| crystal | theory | remark | Young's modulus of elasticity [GPa] |
|---|---|---|---|
| amorphous iron-cobalt-boron alloy (56 at.% Fe, 30 at.% Co and 14 at.% B) | ML-r2SCAN | a learned potential made the glass; the modulus is about 15% above a fully relaxed glass's | 166 |
| amorphous N72Al28 oxynitride with 23% N | ML-r2SCAN+rVV10 | a learned potential made the glass | 56 |
| a-Hf27.2Lu8.6O58.5N5.8 | ML-r2SCAN+rVV10 | a learned potential made the glass | 145 |
| amorphous iron-yttrium-nickel-boron alloy (82 at.% Fe, 9 at.% Y, 3 at.% Ni and 6 at.% B) | ML-r2SCAN | a learned potential made the glass; the modulus is about 15% above a fully relaxed glass's | 117 |
| a-Ti36.7O43N20.3 | ML-r2SCAN+rVV10 | a learned potential made the glass | 157 |
| amorphous Si73Ga21Zn6 oxide | ML-r2SCAN+rVV10 | a learned potential made the glass | 64 |
| amorphous Hf51Ba29Ir20 oxide | ML-r2SCAN+rVV10 | a learned potential made the glass | 79 |
| amorphous Si36Al29Ta24Ca11 oxynitride with 30% N | ML-r2SCAN+rVV10 | a learned potential made the glass | 122 |
| amorphous Mo81Ta19 | ML-r2SCAN | a learned potential made the glass; the modulus is about 15% above a fully relaxed glass's | 163 |
| a-Si24.6Ta8.6O58.8N8 | ML-r2SCAN+rVV10 | a learned potential made the glass | 81 |
| a-La34.8Te4.3O60.9 | ML-r2SCAN+rVV10 | a learned potential made the glass | 72 |
| a-In25.6Y14.4O60 | ML-r2SCAN+rVV10 | a learned potential made the glass | 108 |